Surrogate-model predictions (not calculations)

1. Er5OSb3 (P6_3/mcm), Sb and Er on each other's sites, charge: 0: ML-r2SCAN energy to exchange two nearby atoms 4.94 eV
2. PaSi (P2_1/m), (0110) slab: ML-r2SCAN work function 3.39 eV
3. CH4BaS6O4 (P-1): ML-r²SCAN+rVV10 hole mass 6.5 m_e
4. BL VNi2Te2: ML-r²SCAN+rVV10 (remark: this method failed a lab check) work of separation 0.381 J/m²